Surrogate-model predictions

According to ML-estimated HSE06, a complex of Sb on the Zr sublattice and substitutional Ba on the Zr site at nearest-neighbour separation in m-ZrO2 has a charge-conserving binding energy for Ba_Zr(-2) + Sb_Zr(+1) → Ba_Zr–Sb_Zr(-1) of 0.74 eV.
According to ML-predicted HSE06, the Ca_Hf-C_i pair in m-HfO2 has a complex binding energy for total charge -3 of 0.03 eV.
According to estimated HSE06, Zn on Al's site next to a vacancy of Al in theta-Al2O3 in C2/m has a binding energy, neutral complex from neutral partners of 0.45 eV.
According to ML-estimated HSE06, S on N's site next to Te on N's site in wurtzite AlN in P63mc has a pair binding energy for a Fermi level at the valence band's top of -0.89 eV.
According to ML-HSE06, a single Si atom replacing C in the first coordination shell of Au at a site normally held by C in 4H-SiC in P63mc has a binding energy (positive if they attract) (Au_C(-2) + Si_C(0) → Au_C–Si_C(-2)) of 0.26 eV.
At the surrogate HSE06 level, the K_i defect with an interstitial F atom as its nearest neighbour in low quartz (SiO2) shows a binding energy for E_F pinned at the valence band's top of -0.48 eV.
According to ML-predicted HSE06, a vacancy of Si next to interstitial Fe in c-Si has a reaction energy gain for v_Si(-2) + Fe_i(0) → v_Si–Fe_i(-2) of 1.92 eV.